# Surrogate-model predictions for possibly hypothetical materials

ML-r2SCAN+rVV10 run on lanthanum (111)/molybdenum monocarbide (10−11) (tungsten carbide structure) interface finished: metal–substrate distance = 2.4 Å
ML-r2SCAN+rVV10 run on gold (001)/lanthanum scandate (001) (orthorhombic perovskite structure) interface finished: metal–substrate distance = 2.2 Å
ML-r2SCAN+rVV10 run on silver (001)/dinickel boride (101) (CuAl2 structure) interface finished: metal–substrate distance = 1.8 Å
ML-r2SCAN+rVV10 run on platinum (111)/B-ended hafnium diboride (0001) (aluminium diboride structure) interface finished: metal–substrate distance = 2.0 Å